formula, space group, case, theory, remark, result
Ga8AuAg2, #12, -, ML-r2SCAN, -, formation energy 0.04 eV/atom
ScNi2SbO6(2-1-13), #146, from the bulk band edges, ML-r2SCAN+U, -, ionization energy 7.15 eV
PtNb3(211), #223, -, ML-r2SCAN, -, work function 4.00 eV
Si0.15625Ge0.84375/Si0.875Ge0.125 on Si0.5Ge0.5(001), -, -, ML-HSE06 + spin-orbit coupling, this method failed a lab check, hole barrier from the first layer into the second 0.57 eV
bilayer Al2Te3, -, -, ML-r2SCAN+rVV10, this method failed a lab check, work of separation 0.221 J/m²
Ni2LaSb2(112), #129, -, ML-r2SCAN+rVV10, -, work function 4.00 eV
AlSb/AlAs0.5Sb0.5 on ZnS0.25Te0.75(110), -, -, ML-HSE06 + spin-orbit coupling, this method failed a lab check, hole barrier from the first layer into the second 0.53 eV
Cr5C3N2Cl5, #187, -, ML-HSE06, -, predicted band gap 0.11 eV
I41/a SrZnF4(001) on Fddd BaAu2P4(001), -, -, ML-r2SCAN+rVV10 with HSE06 band edges, -, valence offset (film less substrate) -5.51 eV
ZrSb3O4(101), #12, -, ML-r2SCAN, -, surface energy 0.39 J/m2
Tc2NiRu6, P63/mmc, -, ML-r2SCAN, -, plasma frequency 4.85 eV
Mg-terminated KMgF3 (001)/Cd (0001) interface, -, -, ML-r2SCAN+rVV10, this method failed a lab check, work of separation 0.37 J/m²
"glassy Sr–N–H (49 at.% Sr, 24 at.% N and 27 at.% H, ρ = 2.243 g/cm³)", -, -, ML-r2SCAN+rVV10, a learned potential made the glass, formation energy -0.75 eV/atom
GaZn2IrS4(010), #8, -, ML-r2SCAN, -, ionization energy 5.17 eV
amorphous Sb13S30Te57, -, -, ML-r2SCAN+rVV10, a learned potential made the glass, formation energy 0.05 eV/atom
"glassy Sb–Te–Se (15 at.% Sb, 28 at.% Te and 57 at.% Se)", -, -, ML-HSE06, a learned potential made the glass, predicted gap without tail states 1.35 eV